Properties predicted by machine learning for known or invented materials (not calculations).

Formula  Space group  System  Theory  Remark  Result
Sr7Si16SbO48  P1, #1  -  ML-r²SCAN+U  -  shear modulus G 36.5 GPa
MoLa3O7  Pnma, #62  -  ML-r²SCAN+U  -  me* 2.9 m_e
magnesium ferrite  Pnma, #62  -  ML-r²SCAN, quasi-harmonic to first order  -  r²SCAN orientation-averaged coefficient of linear thermal expansion at room temperature 11.6 ×10⁻⁶ K⁻¹
TaCdO4  Cmmm, #65  (110)-oriented surface  an ML model of the study of adsorption in HSE06 (starting from r²SCAN's structures)  -  H adsorption energy (HSE06) -2.19 eV
Bi2In3S7  C2/m  -  ML-r²SCAN+rVV10  -  bulk modulus B0 45.4 GPa
non-crystalline As12Sb17Se71  -  -  ML-r²SCAN+D3  a learned potential made the glass  estimated band gap excluding tail states 1.23 eV
CuPd3La2  Pmm2, #25  (102)-oriented surface  an ML model of the study of adsorption in HSE06 (starting from r²SCAN's structures)  -  adsorption energy E_ads of OH calculated with the HSE06 hybrid functional -1.66 eV
MoCuGa3As2Se4  P2_1, #4  -  ML-r²SCAN+rVV10  without LO-TO splitting  highest Γ-point phonon frequency 309 cm-1